Estimates, from a fitted model

For each compound: ML-estimated smallest direct gap [eV]; ML-estimated energy gap [electronvolts]; ML-estimated enthalpy of formation [eV/atom]; ML-estimated temperature of fusion [K]; ML-estimated total thermal conductivity [W/(m K)]
La1.19Bi0.81S3: 1.66, 1.21, -1.60, 1560, 0.79
Ge0.52Sn0.48S: 1.47, 1.37, -0.46, 919, 1.07
AlGa2N3: 4.53, 4.11, -1.04, 2253, 32.7
Sn0.82Ge0.18S: 1.37, 1.28, -0.49, 947, 0.84
Au3Bi3Be2I22: 1.50, 1.27, -0.33, 554, 0.398
BiSiTe: 0.88, 0.52, -0.12, 817, 2.11
AlRbSe3: 2.59, 2.28, -1.07, 873, 0.71
Zn2Ge: 0.91, 0.71, -0.04, 789, 21.4
PtNBr (space group R-3m): 1.56, 1.48, 0.12, 830, 11.8
AsH4NO3: 5.97, 5.17, -0.90, 501, 1.34
Sn0.87In0.13S: 1.31, 1.18, -0.49, 967, 0.69
CrSn2S4: 1.11, 0.80, -0.62, 1054, 1.06
CaP: 2.29, 1.11, -1.23, 1697, 3.99
FeBa3S4I: 1.72, 1.73, -1.87, 1527, 0.86
As4RuN4: 2.11, 1.79, 0.06, 1083, 11.7
PbCs2F6: 6.42, 5.32, -2.57, 788, 1.17